Surrogate-model predictions

| formula | case | theory | remark | transition level for +3/+1 relative to the VBM [eV] |
|---|---|---|---|---|
| polar orthorhombic HfO2 | La_Hf-Se_O pair | estimated HSE06 | shallow levels aren't counted | 1.26 |